Source of all values: a machine-learned model estimating the named method's output, not calculations or measurements. Some random noise has been added.

Method: surrogate r2SCAN meta-GGA; property: solute segregation energy (energy with the dopant at its preferred interface site less that with it in the semiconductor); structure: germanium on a host lattice site at the plane of contact between amorphous Ga2O3 and Si(001) (remark: an idealized interface; a learned potential made the glass); value: 0.03 eV.
Surrogate r2SCAN meta-GGA puts the segregation energy (best interface site versus semiconductor bulk, negative values favour pile-up) for the niobium interstitial in the interfacial region of Pt (fcc)/Si(111) (remark: an idealized interface) at about -2.5 eV.
According to surrogate r2SCAN meta-GGA, the segregation energy (negative when the best interface site is more stable than a site inside the semiconductor) for substitutional germanium at the interface that Si(001) forms with NbRh3 (remark: an idealized interface) equals about -0.07 eV.
For manganese at an interstitial site at an interface site in the TaCr2/Ge(001) stack (remark: an idealized interface), the energy of segregation (dopant at the optimal interface site minus dopant in the semiconductor) expected from surrogate r2SCAN meta-GGA is about -2.5 eV.
Result for the interface between In(101) and Al-ended LiAlO2(101) (γ-LiAlO2 type) containing 1.2e15 atoms/cm² of hydrogen (remark: this method failed a lab check: a work of adhesion's change between two substrates), surrogate r2SCAN+rVV10 level, work of separation (relaxed, with the impurity staying on whichever surface gives the lower energy): 0.4 J m⁻².
For the relaxed separation work (lower of the values for leaving the impurity on the film or on the substrate) for the Na(110)-on-B-ended TiB2(0001) (aluminium diboride type) interface carrying 2.8e14 atoms/cm² of sulfur (remark: not checked against measurements), the surrogate r2SCAN meta-GGA value is 1.1 J m⁻².
The surrogate HSE06 hybrid DFT result for the binding energy Eb (neutral defects, > 0 is attractive) of B replacing Si paired with Ni replacing Ge in zinc-blende Si0.5Ge0.5 (No. 216, alloy with ordered site occupancy) is -0.03 eV.
